Calculated results with some random noise added

According to approximate r2SCAN, Y hopping via vacancies in ZrO2 (space group P21/c) (monoclinic, on Zr's site, paired with a vacancy of Zr, charge -5) (remark: The guest and the vacancy have formal charges of one sign, so they may repel, and be kept together only by the definition) has an energy barrier for diffusion (excluding formation) (along [0 0 1]) of 2.82 eV.

At the approximate HSE06 level, the Be_Al substitutional defect immediately neighbouring Hf on the Al sublattice in wurtzite AlN shows an association energy for Be_Al(-1) + Hf_Al(0) → Be_Al–Hf_Al(-1) of 0.25 eV.

According to approximate HSE06, the Ti-on-Hf substitution as a nearest neighbour of Al occupying one Hf site in monoclinic HfO2 (remark: the host may rearrange around Al_Hf–Ti_Hf(+1)) has a +1/0 thermodynamic level (from VBM) of 0.43 eV.

At the approximate HSE06 level, Cd on Ga's site next to a vacancy of Ga in zinc-blende GaP (remark: Cd_Ga–v_Ga can rearrange into a lower defect) shows a -2/-3 thermodynamic level (from VBM) of 1.75 eV.

According to approximate HSE06, Fe(i) [+1] in cuprite Cu2O (unpaired electrons: 3) (remark: The search reached its limit of time before it had tried every likely hop, so a lower path is likelier than usual; The lowest form's or the saddle's largest moves, in the smaller cell and then in HSE06, add up to over 0.8 Å, so HSE06's value is less sure) has a migration barrier (in all three dimensions) of 0.64 eV.

At the approximate HSE06 level, Mg on Si's site next to a vacancy of Si in 4H-SiC (remark: Mg_Si–v_Si can rearrange into a lower defect; v_Si can rearrange into a lower defect) shows a complex binding energy with E_F at the valence band's top of 1.17 eV.

According to approximate r2SCAN, the +1 state of Al_int in La2O3 (space group P-3m1) (hexagonal) (remark: The lowest form's or the saddle's largest moves, in the smaller cell and then in HSE06, add up to over 0.8 Å, so HSE06's value is less sure) has an energy barrier for diffusion (excluding formation) (within the (0 0 1) plane) of 1.01 eV.

At the approximate HSE06 level, a complex of the Mg_Si substitutional defect and P occupying one Si site at nearest-neighbour separation in α-quartz SiO2 (remark: the host may rearrange around Mg_Si–P_Si(-3); Mg_Si–P_Si(-3) may not be converged) shows a transition level for -1/-3 relative to the VBM of 7.43 eV.

At the approximate HSE06 level, an extra Ni atom between lattice sites with one Zn atom in place of a host Si atom as its nearest neighbour in diamond cubic Si (space group Fd-3m) shows a binding energy (positive if they attract) (Fermi level at the valence band's top) of 0.36 eV.

At the approximate HSE06 level, a vacancy of O next to a vacancy of O in quartz-type GeO2 shows an energy gain upon v_O(0) + v_O(0) → v_O–v_O(0) of 0.17 eV.

At the approximate HSE06 level, N at an O site beside N at an O site in rhombohedral perovskite LaAlO3 shows a 0/-2 thermodynamic level (from VBM) of 2.53 eV.

According to approximate HSE06, the Al_Ga-Be_i complex in wurtzite GaN (remark: at or just beyond a band edge in HSE06) has a (+2/+1) level measured from the valence band maximum of 3.28 eV.